formula; space group; system; method; remark; result
β-Al0.75Ga1.25O3–β-Al0.25In0.25Ga1.5O3 heterointerface on a (−201) β-In0.25Ga1.75O3 substrate; -; -; an ML model of a dielectric-dependent hybrid + spin-orbit coupling; this method failed a lab check; valence-band edge of β-Al0.75Ga1.25O3 above that of β-Al0.25In0.25Ga1.5O3 -0.1 eV
Rh2PdSb; P4/mmm; -; ML-r2SCAN; -; predicted band gap Eg 0.0 eV
ZnInAlS4; I-4, No. 82; temperature: 300; ML-r2SCAN; -; lattice contribution to the thermal conductivity at room temperature (directional average, single isotope per element, r2SCAN + BTE) 10 W m⁻¹ K⁻¹
Pm2AlZn3W4; Pmm2, No. 25; -; ML-r²SCAN, quasi-harmonic to first order; -; r²SCAN orientation-averaged coefficient of linear thermal expansion at room temperature 8 ppm/K